About these data: all values are estimated by a machine-learned model of the named method and are neither calculated nor measured. Some random noise has been added.

The ML-HSE06 value of the binding energy of the complex (energy released on pairing) for neutral defects for a pair made of a Be dopant on a Hf site and an Al interstitial in o-hafnium oxide (Pca21, #29) is 7.53 eV.
Result for an interstitial Pt atom at the interface between C49-TiSi2 and SiGe(110) (remark: an idealized interface), ML-r2SCAN level, interface segregation energy (lowest-energy interface site minus semiconductor bulk site): about -2.53 eV.
We consider a Fe–Se defect pair (Fe_Ga–Se_As) in zinc-blende GaAs (No. 216), for which the ML-HSE06 binding energy E_b (> 0 is attractive) for neutral pair from neutral constituents is about 0.6 eV.
For reference, the ML-r2SCAN+rVV10 work of separation after relaxation for In(101) deposited over O at 6.9 atoms per nm² on Al2O3(100) (β-gallia type) (remark: this method failed a lab check: a work of adhesion's change between two substrates) is 0.8 J/m2.
ML-HSE06 puts the interstitial trapping energy for the Cl_i defect bound to a complex of one vacancy and one Si on adjoining lattice sites in diamond-cubic Ge (Fd-3m) (remark: all defects neutral) at 3.2 eV.
When a cluster of one Bi and two Mg substituted next to a vacancy in germanium (Ge) is treated with ML-HSE06, the full dissociation energy (cost of separating the cluster into a vacancy and individual dopants, all neutral) is about 4.2 eV.
